Machine-learning estimates, not calculations

| Crystal | Functional | Remark | Work of separation [J/m²] |
|---|---|---|---|
| CoAl (110) (Pm-3m) on a TiRe (110) (Pm-3m) substrate | ML-predicted r2SCAN+rVV10 | - | 4.9 |
| Ge (111) (Fd-3m) on a HgF2 (111) (Fm-3m) substrate | ML-predicted r2SCAN+rVV10 | - | 1.7 |
| P6/mmm YSi2(10-11) on Fd-3m TiW(111) [bcc (111)] | ML-predicted r2SCAN+rVV10 | - | 3.7 |
| Zr2Ni (110) (I4/mcm) on a Cu3Au (100) (Pm-3m) substrate | ML-predicted r2SCAN+rVV10 | - | 3.6 |
| Cu3Au (110) (Pm-3m) on a MgF2 (110) (P4_2/mnm) substrate | ML-predicted r2SCAN+rVV10 | this method failed a lab check: work of separation | 0.6 |
| Ni2Si (100) (Pnma) on an Ag3PSe4 (110) (Pmn2_1) substrate | ML-predicted r2SCAN+rVV10 | this method failed a lab check: work of separation | 1.7 |
| NbIr (100) (P4/mmm) on a TaNi2 (001) (I4/mmm) substrate | ML-predicted r2SCAN+rVV10 | - | 4.8 |
| PdGa (111) (P2_13) on a W (111) (Im-3m) substrate | ML-predicted r2SCAN+rVV10 | - | 4.2 |
| Ta2C (0001) (P-3m1) on a BPO4 (100) (I-4) substrate | ML-predicted r2SCAN+rVV10 | this method failed a lab check: work of separation | 1 |
| Cmcm SrSn(111) on P63/mmc Ti2GaC(0001) | ML-predicted r2SCAN+rVV10 | - | 2.4 |
| GeTe (11-20) (R3m) on a RbLaS2 (10-14) (R-3m) substrate | ML-predicted r2SCAN+rVV10 | - | 0.5 |
| La (111) in contact with LiTaO3 (11−20) | ML-predicted r2SCAN+rVV10 | this method failed a lab check: a work of adhesion's change between two substrates | 1.8 |